Neural-network predictions for real and hypothetical materials (not simulated directly):

Formula; Symmetry; System; Functional; Result
Ba1 In5 Ru1; P4/mmm; -; ML-r2SCAN meta-GGA; elastic constant C11 102 GPa
Cs1 F4 O2 Tc1; Cm; -; ML-r2SCAN+rVV10; predicted minimum direct energy gap 3.07 eV
AlMgSn2; P4/mmm; -; ML-r2SCAN meta-GGA; elastic constant C13 44 GPa
Lu1 Pt4 Rh1; Cmcm; -; ML-r2SCAN meta-GGA; magnetic moment per atom 0.001 μ_B/atom
TiZr3S8; P4/mmm; -; ML-r2SCAN+rVV10 and r2SCAN; hole-polaron mass m_pol 0.82 m_0
Al2 Ba1 Ge3 S7 Te1; P-1; T = 300 K; ML-r2SCAN+rVV10; median MFP of heat-carrying phonons 11.0 nm
cubic Ba₃SnO(110)/orthorhombic ThS₂(001); -; -; ML-r2SCAN+rVV10; interface dipole -2.20 eV
Co3 Cr4 Mo4 Ni3 Ti8; P4/mmm; -; ML-r2SCAN meta-GGA; solar-weighted absorptance of an optically thick sample 38.8 %
Li1 P1 Se4 Zn1; Pna2₁; -; ML-r2SCAN meta-GGA; r2SCAN E_g w/o SOC 2.07 eV
La2 Pd6 Sb1; R-3m; -; ML-r2SCAN meta-GGA; Poisson ratio 0.392
Y2Ir4CuGa3; P-4m2; -; ML-r2SCAN meta-GGA; spin-orbit-corrected formation energy per atom -0.68 eV atom⁻¹
Br4 Cs3 I4 V1; C2/c; -; ML-r2SCANh; magnetic moment per atom 0.001 μ_B/atom